{"formula": "TiMoIr6", "sg": "P4/mmm", "xc": "ML-r²SCAN", "mass density [g/cm^3]": 18.5}
{"formula": "CaEuSbCl", "sg": "R3m", "xc": "ML-r²SCAN+rVV10", "mass density [g/cm^3]": 4.64}